Learned estimates of DFT results for materials that may not exist (not calculations):

ML-DFT-r2SCAN predicts that a (100)-oriented surface of BaCO₃ [Pnma, #62] has a direction-averaged surface stress (tensile positive) of 0.3 N/m.
ML-DFT-r2SCAN gives the (01-15) surface of Mg4ZnO5 [R3m] a direction-averaged surface stress (tensile positive) of -0.1 N/m.
ML-DFT-r2SCAN predicts that a (100)-oriented surface of BaLaRh₄ [F-43m, #216] has a direction-averaged surface stress (tensile positive) of 1.5 N/m.
ML-DFT-r2SCAN gives the (110) surface of Cr3RhAs [Pm-3m] a direction-averaged surface stress (tensile positive) of 1.2 N/m.
ML-DFT-r2SCAN gives the (001) surface of TaMnP [Pnma] a direction-averaged surface stress (tensile positive) of 2.1 N/m.
ML-DFT-r2SCAN gives a (101)-oriented surface of La₃Ni₂P₂N₃ [I4/mmm, #139] a direction-averaged surface stress (tensile positive) of 0.4 N/m.
ML-DFT-r2SCAN gives the (013) surface of Ag2MnO2 [Immm] a direction-averaged surface stress (tensile positive) of 1.3 N/m.
ML-DFT-r2SCAN gives a (112)-oriented surface of LaVO₄ [I4₁/a, #88] a direction-averaged surface stress (tensile positive) of 0.8 N/m.